# Approximate values from a learned model

At the ML-r2SCAN+rVV10 with HSE06 band edges level, Pnma SrZnO2(101) on R-3m LaSb5O12(10-14) shows a ΔE_v (film relative to the substrate) of 1.0 eV. At the ML-r2SCAN+rVV10 with HSE06 band edges level, tetragonal InGaSb2(001) [zincblende (100)]/hexagonal MoSe2(0001) shows a ΔE_v (film relative to the substrate) of 1.1 eV. At the ML-r2SCAN+rVV10 with HSE06 band edges level, monoclinic V2O5(001)/γ-KNO3(11-20) shows a ΔE_v (film relative to the substrate) of -1.5 eV. According to ML-r2SCAN+rVV10 with HSE06 band edges, Fm-3m RbCl(100) on F-43m CdTe(110) has a ΔE_v (film relative to the substrate) of -2.6 eV. At the ML-r2SCAN+rVV10 with HSE06 band edges level, trigonal SiO2(10-10)/cubic CuCl(100), fit 2 shows a ΔE_v (film relative to the substrate) of -3.6 eV. According to ML-r2SCAN+rVV10 with HSE06 band edges, cubic HfO2(110)/orthorhombic MgB4(101) has a ΔE_v (film relative to the substrate) of -4.3 eV. At the ML-r2SCAN+rVV10 with HSE06 band edges level, orthorhombic Bi2S3(100)/tetragonal CuInS2(101) shows a ΔE_v (film relative to the substrate) of -1.0 eV. At the ML-r2SCAN+rVV10 with HSE06 band edges level, cubic LaP(100)/monoclinic Ga2O3(100), fit 2 shows a ΔE_v (film relative to the substrate) of 3.8 eV.